Q: What does ML-r²SCAN give for Bi solute in Ag at 600 K?
A: The segregation free energy at grain boundaries (ΔF_seg) is -0.3 eV.

Task: estimate the ML-GW (G₀W₀@r2SCAN) result for COSr3 in P63cm, No. 185.
Answer: estimated bandgap energy 1.2 eV

Q: What does ML-r2SCAN with HSE06 band edges give for interstitial Nb in HgNb2O6 in Pbcn (remark: further charges may be stable)?
A: The E(1-/0) - E_VBM is 3.5 eV.

Task: estimate the ML-r²SCAN result for a (10-11)-oriented surface of BaO6Rh2 in P-31m, No. 162 (from the bulk band edges).
Answer: ionisation energy 5.6 eV

Q: What does ML-HSE give for a (111)-oriented surface of HgMg2O2Te in Cmc21, No. 36 (from the bulk band edges)?
A: The ionisation energy is 5.9 eV.

Q: What does an ML model of the study of a defect (r2SCAN, against HSE06's band edges, with one trapped carrier's self-interaction removed) give for copper substituting for aluminum in AlAs2Cs3 in P21/c, No. 14 (remark: further charges may be stable)?
A: The E_f(defect) at EF = (EV + EC)/2 for the most favorable chemical potentials is 0.8 eV.

Q: What does ML-r2SCAN+U give for a neutral O vacancy in ZnSb2SiO6 in P-1 (O-rich)?
A: The formation energy E_f is 4.0 eV.

Task: estimate the ML-r2SCAN+rVV10 result for monolayer BiOBr on Cu(100).
Answer: energy per unit area to separate the interface into unrelaxed slabs 0.5 J m-2

Q: What does ML-r2SCAN+rVV10 with HSE06 band edges give for palladium substituting for germanium in Ag2GeSTe2 in Cmc21, No. 36 (in the growth that favours it most) (remark: further charges may be stable)?
A: The formation energy with the Fermi level at midgap is 1.3 eV.

Task: estimate the ML-r2SCAN+rVV10 result for Rb6CdGe4Cl24 in Cm.
Answer: E_form -1.6 eV per atom

Q: What does ML-r2SCAN+rVV10 give for Sr2RuC18H18Br6 in P-3, No. 147?
A: The K0 is 49 GPa.

Q: What does ML-r2SCAN+rVV10 with HSE06 band edges give for Cmcm NiB(110) on Pna21 BiInO3(110), fit 2 (remark: this method failed a lab check)?
A: The electron barrier height is 1.7 eV.